Estimates, from a fitted model

For each compound: ML-estimated shear modulus [GPa]; ML-estimated atomic volume [Å³]; ML-estimated thermal conductivity k [W/m·K]; ML-estimated ΔH_f [eV atom⁻¹]; ML-estimated bulk modulus [GPa]
CrAuSe4 | 24.3 21.8 2.16 -0.35 43.5
Al2(MnSi)3 | 89 13.01 4.68 -0.32 133
Lu2BeFeS5 | 35.8 19.04 1.86 -1.61 79
Bi3O7 | 49.4 13.66 4.58 -0.87 93
Sb0.25Bi0.75 | 14.5 34.4 7.8 -0.01 34.8
Zn0.1Ni0.9CO3 (R-3c) | 66 9.17 5.5 -1.50 133
Mn2ZnB2 | 102 9.77 14.8 -0.29 138
Ce3CoN | 30.9 21.6 2.30 -0.80 69
Ni2.9184Pt0.1216Al0.88Ta0.08 (Pm-3m) | 83 11.58 19.9 -0.42 187
KLa6PrP4O21 | 49.2 14.00 2.15 -3.48 110
ScI3 | 9.2 38.3 1.24 -1.40 13.9
K3Cr2I6Cl3 | 7.7 33.8 0.56 -1.26 14.7
NbAl2TaO8 | 90 11.47 2.27 -3.22 189
ZrAlCu2 | 55 14.94 38.2 -0.40 125
CrNbS4 | 32.7 18.32 5.1 -1.03 49.5
Al0.8Co6.32Mo0.0264W0.8536 | 102 11.57 20.3 -0.09 209
Co3Ni5 | 85 10.91 142 -0.03 188
Sr2CdP4 | 30.5 24.1 1.36 -0.84 54
Ce3Cu3TeS6 | 32.0 21.2 1.11 -1.54 70
LuCoIn | 44.1 19.46 10.7 -0.37 91
Sm2P2H2Se4O17 | 28.1 13.18 1.44 -1.99 57
Tl2BiBr5 | 7.6 32.9 0.277 -0.83 16.4
CaBa(GeO3)2 | 43.4 14.59 2.27 -2.64 80
Na0.97Li0.03F (Fm-3m) | 30.1 12.34 11.3 -2.99 47.8